In place of calculations or measurements, all entries below give a machine-learned model's estimate of what the named method would yield. Some random noise has been added.

If surrogate r2SCAN is used for rutile-type IrO2(110) covered first with Al at a dose of 1.4e15 cm^-2 and then with Pt(111) (remark: not checked against measurements), the resulting work of separation is about 3.3 J/m2.
Question: For the Pd(111)-on-rhombohedral MoB2-type MoB2(10-14) interface carrying B at an areal density of 7.1 nm^-2 (remark: not checked against measurements), what is the relaxed work of separation (impurity left on the energetically preferred surface) in surrogate r2SCAN? Answer: about 2.5 J/m2.
The table lists the surrogate r2SCAN+rVV10 relaxed work of separation (cost per unit area of detaching the film, with the impurity on the more favourable face) for Sb(0001) on ζ-Fe2N-type W2C(111) with an amount of Ti equivalent to 0.50 ML where the two meet (remark: this method has passed no lab check, and failed one on pairs that react) as 2.17 J/m².
Note that the surrogate r2SCAN+rVV10 work of separation (relaxed, with the impurity staying on whichever surface gives the lower energy) for NaF(001) (rock salt structure) covered first with O at an areal density of 2.9 nm^-2 and then with Au(111) (remark: this method failed a lab check: a work of adhesion's change between two substrates) is 0.39 J/m2.
The surrogate r2SCAN+rVV10 data give the work of separation after relaxation for Ir(001) on zabuyelite-type Li2CO3(001) with S at an areal density of 9.7 nm^-2 trapped beneath the film (remark: this method failed a lab check: a work of adhesion's change between two substrates) as 0.35 J/m².
The separation energy per unit area (after relaxation, impurity kept on the side that minimizes the energy) obtained with surrogate r2SCAN for a film of W(110) on rock salt-type HfN(110) with Cl at a coverage of 2/3 ML at the interface (remark: not checked against measurements) is 0.9 J/m2.
Using surrogate r2SCAN, we find that the interfacial work of separation (both surfaces relaxed, impurity retained by the one that binds it more strongly) for Nb(110) on YB-ended YB2(11-21) (aluminium diboride structure) with 5.2e14 atoms/cm² of C trapped beneath the film (remark: not checked against measurements) is about 2.93 J/m².
Turning to Al-ended Ti2AlC(0001) (211 MAX structure) coated with Ag(001), with an amount of Cr equivalent to 0.91 ML at the boundary (remark: not checked against measurements), the surrogate r2SCAN relaxed work of separation amounts to 2.0 J/m2.
Applied to Sn(100) on rock salt-type NbN(001) with an amount of H equivalent to 0.90 ML trapped beneath the film (remark: not checked against measurements), surrogate r2SCAN gives the relaxed film-substrate work of separation as about 0.2 J/m².
Surrogate r2SCAN | the Ru(0001)-on-Ga-ended 211 MAX-type Ti2GaC(0001) interface carrying Cl at a dose of 7.0e14 cm^-2 (remark: not checked against measurements) | relaxed interfacial work of separation | 0.1 J/m2
Applied to a layer of Pt(001) on a substrate of rutile-type RuO2(100) with 2.4 Mg atoms per square nanometre sandwiched between them (remark: this method has passed no lab check, and failed one on pairs that react), surrogate r2SCAN+rVV10 gives the relaxed separation work (lower of the values for leaving the impurity on the film or on the substrate) as 2.1 J/m2.
According to surrogate r2SCAN, the relaxed separation work for the Sr(111)/anti-CdI2-type Ta2C(01-11) junction incorporating Cl at 1.44 monolayer coverage (remark: not checked against measurements) equals 0.3 J/m2.
[surrogate r2SCAN+rVV10] The interfacial work of separation for the interface between Pd(001) and PdCoO2(01-12) (delafossite structure) containing 4.4 atoms/nm² of N (remark: this method has passed no lab check, and failed one on pairs that react) is 1.6 J/m2.
